Approximate values: calculated results with some random noise added.

The approximate HSE06 + SOC result for the segregation energy relative to the bulk of the S-doped a-Ti0.50Si0.50/Si contact (wide sample 4, dopant on Si site 8 in the film, next to 4 Ti + 5 Si) is -2.55 eV.
If approximate r2SCAN meta-GGA is used for the Hf–N complex (Hf_Zr–N_O) in monoclinic ZrO2, the resulting minimum energy found with respect to the nearest pair for charge -1 and defect–defect distance 4.47 Å is about 0.1 eV.
[approximate HSE06 hybrid DFT] The metastable (-/2-) thermodynamic transition level above the valence band edge for the Al–Y complex (Al_Hf–Y_Hf) in monoclinic ordered Hf0.5Zr0.5O2 (Pc, monoclinic, modeled as an ordered alloy) is 2.07 eV.
The predicted Eb (neutral pair from neutral constituents, positive means attraction) for the Si–Te complex (Si_As–Te_As) in GaAs, using approximate HSE06 hybrid DFT, is about 1.66 eV.
For the F–vacancy pair moving on the O sublattice in monoclinic ZrO2 (P21/c, monoclinic, 3+ charge state) (remark: The guest and the vacancy have formal charges of one sign, so they may repel, and be kept together only by the definition), the 2D migration barrier in the (1 0 0) plane at the approximate HSE06 hybrid DFT level of theory is about 1.68 eV.
Entry for the Y–amorphous ZrO2 interface (remark: a learned potential made the glass): approximate r2SCAN meta-GGA unrelaxed work of adhesion = 5.31 J/m^2.
For the NiSi(111) [Pnma]/ZrO2(111) [Fm-3m] interface (remark: this method failed a lab check: work of separation), approximate r²SCAN+rVV10 gives the work of interfacial separation as 1.34 J/m^2.
For the per-defect segregation energy for a Σ11(113) grain boundary in Cu with C in hole 1, in a 3-fold cell, the approximate r²SCAN (VASP, on a learned potential's structure, cutoff ev: 450, mesh ang: 32) value is -0.72 eV.
